Estimates from a network trained on simulations (not simulated directly):

ML-r2SCAN+rVV10 gives KAg3Cl4 in I-42m an average electron effective mass of 0.37 m0.
ML-r2SCAN+rVV10 gives Li2BiYTe4 in P2/m an average electron effective mass of 0.36 m0.
ML-r2SCAN+rVV10 predicts that Rb3LiPa2S6 in C2/m has an average electron effective mass of 9.0 m0.
ML-r2SCAN meta-GGA gives CNSF5 in Pnma an average electron effective mass of 4.9 m0.
ML-r2SCAN meta-GGA gives KLiBeS2 in I-4m2 an average electron effective mass of 0.51 m0.
ML-r2SCAN+rVV10 gives C26H20N2O2S4 in P-1 an average electron effective mass of 4.6 m0.
ML-r2SCAN+rVV10 gives Gd5Y3O12 in Pm an average electron effective mass of 0.76 m0.
ML-r2SCAN+U+rVV10 gives KMo2Br11 in P-1 an average electron effective mass of 2.00 m0.
ML-r2SCAN meta-GGA predicts that Pb5W3S2O20 in Fmm2 has an average electron effective mass of 2.22 m0.
ML-r2SCAN+U predicts that Pb2MnTeO6 in C2/m has an average electron effective mass of 0.52 m0.
ML-r2SCAN+rVV10 gives V18F18O2 in P-1 an average electron effective mass of 3.7 m0.
ML-r2SCAN+rVV10 gives Si3Ge4S5 in Cmm2 an average electron effective mass of 0.41 m0.
ML-r2SCAN meta-GGA gives K12Ba2P14Pd3O46 in P-1 an average electron effective mass of 36 m0.
ML-r2SCAN meta-GGA predicts that Si3Ge3N8 in Fd-3m has an average electron effective mass of 0.49 m0.
ML-r2SCAN meta-GGA gives Lu2MnO2Te2 in P-4m2 an average electron effective mass of 2.75 m0.
ML-r2SCAN meta-GGA gives Gd2P3Cl in C2/c an average electron effective mass of 0.60 m0.
ML-r2SCAN meta-GGA predicts that BaGaPaO5 in C2/c has an average electron effective mass of 31 m0.
ML-r2SCAN+rVV10 gives Fr4Na3Mg4TlS8 in P1 an average electron effective mass of 0.90 m0.
ML-HSE06 without spin-orbit coupling, over all directions predicts that Cs4NaPu3O12 in Im-3m (carriers: electrons) has an average electron effective mass of 2.8 m0.
ML-r2SCAN+rVV10 predicts that Ga2Br2Cl in P-1 has an average electron effective mass of 0.69 m0.
ML-r2SCAN+rVV10 predicts that Sr3AlN3 in Cmce has an average electron effective mass of 0.39 m0.
ML-r2SCAN+U predicts that MnSb2O4 in Pbcn has an average electron effective mass of 0.80 m0.
ML-r2SCAN+rVV10 predicts that Zr8Se7S10 in R3 has an average electron effective mass of 1.11 m0.
ML-r2SCAN meta-GGA gives Mg2Zn3SeS4 in R3 an average electron effective mass of 0.230 m0.
ML-r2SCAN meta-GGA gives LaYZn2P2O2 in P4mm an average electron effective mass of 0.33 m0.
ML-r2SCAN+U+rVV10 predicts that Mo6O5F19 in P1 has an average electron effective mass of 8.2 m0.
ML-r2SCAN+rVV10 gives Se8H7CuF3N4Te4S in Cc an average electron effective mass of 5.9 m0.
ML-r2SCAN meta-GGA gives Li6Nd(AlO3)3 in P21/c an average electron effective mass of 0.58 m0.
ML-HSE06 with spin-orbit coupling where it matters, over all directions predicts that Mg3Mn2SnO8 in P2/m (carriers: electrons) has an average electron effective mass of 1.56 m0.
ML-r2SCAN+rVV10 predicts that CaPbI4 in C2/m has an average electron effective mass of 0.51 m0.
ML-r2SCAN+rVV10 predicts that K8Gd8MgZn7Se24 in P-1 has an average electron effective mass of 4.6 m0.
ML-r2SCAN+U+rVV10 predicts that Ru2H14F4N2O2Ti in P-1 has an average electron effective mass of 15.4 m0.